Rough figures, taken from calculations and perturbed at random

| Formula | Symmetry | System | Method | Remark | Result |
|---|---|---|---|---|---|
| monoclinic gallia | - | Li–Be defect pair (Li_Ga–Be_Ga) | approximate HSE06 | - | (0/-) level's depth below the conduction band minimum 2.92 eV |
| monoclinic zirconium oxide | P21/c, no. 14 | vacancy–Cl defect pair (V_O–Cl_O) | approximate HSE06 | Cl_O–v_O(+5) may not be converged | (5+/3+) level's depth below the conduction band minimum 5 eV |
| IGZO | P2/m, no. 10 | vacancy–Al defect pair (V_In–Al_Ga), atomically ordered alloy | approximate HSE06 | the host may rearrange around Al_Ga–v_In(0); Al_Ga–v_In(-2) can rearrange into a lower defect; Al_Ga–v_In can rearrange into a lower defect | (0/2-) level's depth below the conduction band minimum 2.16 eV |
| wurtzite AlN | P63mc | Ca on Al's site next to Zn on Al's site | approximate HSE06 | - | (+/0) level's depth below the conduction band minimum 5.34 eV |
| C-type scandium(III) oxide | - | H–F defect pair (H_i–F_O) | approximate HSE06 | - | (-/2-) level's depth below the conduction band minimum -0.25 eV |